compound, space group, theory, Im ε_inter at ħω = 0.5 eV
SrPd₄Si₂, Cmmm, ML-r2SCAN, 50
BaAu2Al2, C2/m, ML-r2SCAN, 50
Y₃Pd₄Mn₄, Immm, ML-r2SCAN, 69
BaSiPd₅Rh₁₅, P4/m, ML-r2SCAN, 193
Y₄Ni₂Ga₄Bi, P4̄m2, ML-r2SCAN, 45.1
Sc₆SnAs₂Se₃, C2/m, ML-r²SCAN+rVV10, 10.1
Er₃Pt, Pm3̄m, ML-r2SCAN, 56
RbAu₃Al₄, P4/mmm, ML-r2SCAN, 49